Surrogate-model predictions

Within estimated HSE06, the Ni interstitial in the first coordination shell of Sr on the Hf sublattice in monoclinic HfO2 (P21/c) (remark: shallow levels aren't counted) is found to have a -1/-2 thermodynamic level below the CBM of 1.93 eV.
A nearest-neighbor pair of N substituting for O and C in place of one O atom in β-Ga2O3 was studied in estimated HSE06 (remark: shallow levels aren't counted), where its +1/-1 transition level relative to the CBM (downward) equals 1.15 eV.
Within ML-HSE06, a Cu interstitial beside a Be atom occupying an Al site in α-Al2O3 (remark: shallow levels aren't counted) is found to have a depth of the +1/0 level below the CBM of 4.7 eV.
Within ML-estimated HSE06, the Mg_Si-Cr_i pair in beta-Si3N4 (remark: shallow levels aren't counted) is found to have a -1/-2 level below the conduction band minimum of 0.88 eV.